Neural-network predictions for real and hypothetical materials.

ML-r2SCAN+U run on Ca4 Co3 Si8 Te24 Zn1 (P1̄, #2) finished: distance to the next conduction band of its spin = 0.15 eV